Estimated by a model fitted to DFT

{"formula": "wurtzite GaN", "sg": "P63mc", "case": "Mn on Ga's site next to interstitial K", "xc": "ML-HSE06", "binding energy of the complex ((Mn_Ga–K_i) (q = +2) from Mn_Ga (q = +1) + K_i (q = +1), positive = bound) [eV]": -0.14}
{"formula": "o-HfO2", "sg": "Pca2_1, no. 29", "case": "(Te_O + Be_Hf) complex", "xc": "ML-estimated HSE06", "remark": "shallow levels aren't counted", "transition level (4+/2+) above Ev [eV]": 1.5}
{"formula": "zinc-blende GaAs", "sg": "F-43m", "case": "Ba on Ga's site next to Cu on Ga's site", "xc": "ML-estimated HSE06", "binding energy of the complex ((Ba_Ga–Cu_Ga) (q = 0) from Ba_Ga (q = +1) + Cu_Ga (q = -1), positive = bound) [eV]": 0.71}
{"formula": "4H-SiC", "case": "(S_C + I_Si) complex", "xc": "ML-HSE06", "binding energy of the complex (EF at the VBM, positive = bound) [eV]": -2.94}
{"formula": "beta-Ga2O3", "sg": "C2/m", "case": "Ge on Ga's site next to interstitial Na", "xc": "ML-predicted HSE06", "binding energy of the complex ((Ge_Ga–Na_i) (q = 0) from Ge_Ga (q = +1) + Na_i (q = +1) + 2 e⁻, positive = bound) [eV]": -0.05}
{"formula": "w-AlN", "case": "(Te_N + In_Al) complex", "xc": "ML-estimated HSE06", "remark": "shallow levels aren't counted", "triple donor level (3+/2+) above Ev [eV]": 0.35}
{"formula": "B4 ZnO", "case": "(Ga_Zn + Be_Zn) complex", "xc": "ML-HSE06", "binding energy of the complex ((Be_Zn–Ga_Zn) (q = +1) from Be_Zn (q = 0) + Ga_Zn (q = +1), positive = bound) [eV]": -0.01}
{"formula": "monoclinic ZrO2", "case": "(K_i + Ti_Zr) complex", "xc": "surrogate HSE06", "remark": "shallow levels aren't counted", "acceptor level (0/-) above Ev [eV]": 4.84}
{"formula": "wurtzite BeO", "sg": "P63mc", "case": "Li on Be's site next to interstitial N", "xc": "ML-HSE06", "remark": "shallow levels aren't counted", "double donor level (2+/+) above Ev [eV]": 0.81}
{"formula": "hexagonal La2O3", "sg": "P-3m1, no. 164", "case": "(O_i + Nb_La) complex", "xc": "ML-predicted HSE06", "remark": "shallow levels aren't counted", "acceptor level (0/-) above Ev [eV]": 3.95}
{"formula": "bixbyite In2O3", "sg": "Ia-3", "case": "P on O's site next to S on O's site", "xc": "ML-HSE06", "binding energy of the complex ((P_O–S_O) (q = +3) from P_O (q = +3) + S_O (q = 0), positive = bound) [eV]": 0.77}
{"formula": "c-Si", "case": "(Hf_Si + As_Si) complex", "xc": "estimated HSE06", "binding energy of the complex (neutral pair from neutral constituents, positive = bound) [eV]": 0.32}
{"formula": "sapphire (Al2O3)", "case": "(Y_Al + Sr_Al) complex", "xc": "ML-estimated HSE06", "binding energy of the complex ((Sr_Al–Y_Al) (q = +1) from Sr_Al (q = +1) + Y_Al (q = 0), positive = bound) [eV]": 0.32}
{"formula": "rutile (TiO2)", "case": "vanadium interstitial next to Zr on the Ti site", "xc": "ML-estimated HSE06", "binding energy of the complex ((Zr_Ti–vanadium_i) (q = +2) from Zr_Ti (q = 0) + vanadium_i (q = +2), positive = bound) [eV]": 0.06}
{"formula": "tetragonal SrTiO3", "sg": "I4/mcm", "case": "P on Sr's site next to Re on Ti's site", "xc": "ML-predicted HSE06", "remark": "shallow levels aren't counted", "transition level (6+/4+) above Ev [eV]": 1.73}
{"formula": "rhombohedral perovskite LaAlO3", "case": "(Cl_i + V_O) complex", "xc": "estimated HSE06", "binding energy of the complex ((V_O–Cl_i) (q = +2) from V_O (q = +2) + Cl_i (q = 0), positive = bound) [eV]": 1.19}
{"formula": "bixbyite Y2O3", "case": "(V_Y + Ti_Y) complex", "xc": "ML-HSE06", "binding energy of the complex ((Ti_Y–V_Y) (q = -3) from Ti_Y (q = 0) + V_Y (q = -3), positive = bound) [eV]": 0.42}
{"formula": "fluorite CeO₂", "case": "cerium-site iron paired with cerium-site scandium", "xc": "ML-predicted HSE06", "remark": "shallow levels aren't counted", "double donor level (2+/+) above Ev [eV]": 0.68}
{"formula": "Sc2O3", "sg": "Ia-3, no. 206", "case": "interstitial Sb diffusion, bixbyite, +5 charge state", "xc": "ML-r2SCAN", "migration barrier [eV]": 2.5}
{"formula": "SiO2", "sg": "P3221", "case": "Cu migration by the interstitial mechanism, α-quartz, charge 0", "xc": "estimated r2SCAN", "migration barrier [eV]": 0.14}
{"formula": "B3 AlAs", "case": "(C_i + Sb_Al) complex", "xc": "surrogate HSE06", "binding energy of the complex ((Sb_Al–C_i) (q = -2) from Sb_Al (q = 0) + C_i (q = -2), positive = bound) [eV]": 0.73}
{"formula": "2H-MoS2", "sg": "P6_3/mmc, no. 194", "case": "(W_Mo + Cl_S) complex", "xc": "estimated HSE06", "remark": "shallow levels aren't counted", "donor level (+/0) above Ev [eV]": 0.82}
{"formula": "CaF2", "sg": "Fm-3m, no. 225", "case": "interstitial I diffusion, fluorite-type, +1 charge state", "xc": "estimated r2SCAN", "migration barrier [eV]": 1.09}
{"formula": "Cu2O", "sg": "Pn-3m, no. 224", "case": "interstitial W diffusion, cuprite, +6 charge state", "xc": "ML-predicted r2SCAN", "migration barrier [eV]": 1.56}
{"formula": "HfZrO4", "sg": "Pc, no. 7", "case": "(Ga_Zr + Ag_Hf) complex, alloy with ordered site occupancy", "xc": "ML-predicted HSE06", "binding energy of the complex ((Ag_Hf–Ga_Zr) (q = -4) from Ag_Hf (q = -3) + Ga_Zr (q = -1), positive = bound) [eV]": -0.14}
{"formula": "Si2N2O", "sg": "Cmc2_1, no. 36", "case": "interstitial C diffusion, orthorhombic, +4 charge state", "xc": "ML-estimated r2SCAN", "migration barrier [eV]": 1.83}
{"formula": "c-BN", "case": "(F_N + F_N) complex", "xc": "ML-predicted HSE06", "binding energy of the complex (EF at the VBM, positive = bound) [eV]": -2.46}
{"formula": "zinc-blende InP", "case": "(V_In + C_In) complex", "xc": "surrogate HSE06", "remark": "shallow levels aren't counted", "donor level (+/0) below Ec [eV]": 1.12}
{"formula": "InGaZnO4", "sg": "P2/m, no. 10", "case": "interstitial Ta diffusion, ordered crystalline, +2 charge state", "xc": "estimated HSE06", "migration barrier [eV]": 1.15}
{"formula": "hafnon (HfSiO4)", "case": "(Y_Hf + Ge_Hf) complex", "xc": "ML-HSE06", "binding energy of the complex (EF at the CBM, positive = bound) [eV]": -0.49}
{"formula": "alpha-SnO", "sg": "P4/nmm", "case": "Mn on Sn's site next to interstitial H", "xc": "estimated HSE06", "remark": "shallow levels aren't counted", "donor level (+/0) above Ev [eV]": 0.2}
{"formula": "diamond (C)", "case": "(C_i + Au_C) complex", "xc": "ML-predicted HSE06", "remark": "shallow levels aren't counted", "donor level (+/0) below Ec [eV]": 3.52}